ML-r²SCAN predicts that a-Ge–Sb–Te–Se (15 at.% Ge, 42 at.% Sb, 16 at.% Te and 27 at.% Se) (remark: a learned potential made the glass) has a static dielectric constant of 33.2.
ML-r²SCAN gives a-InTeGaOx (In:Te:Ga = 67:20:13) (remark: a learned potential made the glass) a static dielectric constant of 16.1.
ML-r²SCAN predicts that amorphous La49Mn39Hf12 oxide (remark: a learned potential made the glass) has a static dielectric constant of 18.9.
ML-r²SCAN gives a-Y-Si-Hf-O-N (cation ratio Y:Si:Hf = 69:24:7, N/(N+O) = 0.5) (remark: a learned potential made the glass) a static dielectric constant of 18.8.
ML-r²SCAN predicts that a-ZnSnGeGaOx (Zn:Sn:Ge:Ga = 40:32:17:11) (remark: a learned potential made the glass) has a static dielectric constant of 13.0.
ML-r²SCAN predicts that amorphous P57Mg20As13Zn10 oxide (remark: a learned potential made the glass) has a static dielectric constant of 6.13.
ML-r²SCAN predicts that a-Si-Ba-B-La-O-N (cation ratio Si:Ba:B:La = 52:26:12:10, N/(N+O) = 0.42) (remark: a learned potential made the glass) has a static dielectric constant of 11.2.
ML-r²SCAN predicts that amorphous Si83Al17 oxynitride with 69% N (remark: a learned potential made the glass) has a static dielectric constant of 7.8.
ML-r²SCAN predicts that amorphous Ta45In38Ga9Sn8 oxide (remark: a learned potential made the glass) has a static dielectric constant of 16.8.
ML-r²SCAN gives a-ZnGeInSnOx (Zn:Ge:In:Sn = 39:35:14:12) (remark: a learned potential made the glass) a static dielectric constant of 12.0.
ML-r²SCAN gives a-GaZnOx (Ga:Zn = 82:18) (remark: a learned potential made the glass) a static dielectric constant of 11.4.
ML-r²SCAN gives a-InAlWOx (In:Al:W = 45:28:27) (remark: a learned potential made the glass) a static dielectric constant of 12.8.